- Ba$_{3}$NaSi$_{23}$ silicon clathrate: ML-r²SCAN Debye temperature 487 K
- Ga$_{2}$In$_{6}$N [P$\bar{3}$m1]: ML-r²SCAN Debye temperature 160 K
- Mg$_{2}$Y$_{3}$ [I4/mmm]: ML-r²SCAN Debye temperature 279 K
- Zn$_{2}$CoTi [P4/mmm]: ML-r²SCAN Debye temperature 406 K
- AlO$_{4}$C [Ama2]: ML-r2SCAN+rVV10 Debye temperature 390 K
- NiSiF₆ [No. 163]: ML-r²SCAN Debye temperature 535 K
- PdK$_{2}$Se$_{2}$ [Cmc2$_{1}$]: ML-r²SCAN Debye temperature 207 K
- Sr$_{6}$As$_{3}$N [R$\bar{3}$]: ML-r2SCAN+rVV10 Debye temperature 190 K
- Cs$_{2}$Sb$_{3}$ [Fmmm]: ML-r2SCAN+rVV10 Debye temperature 109 K
- CeAl6Zn7Ga [P-62m]: ML-r²SCAN Debye temperature 337 K
- Zn$_{2}$Ni$_{3}$V [P4/mmm]: ML-r²SCAN Debye temperature 449 K
- Zn$_{2}$SiO$_{4}$ [I$\bar{4}$2m]: ML-r2SCAN+rVV10 Debye temperature 428 K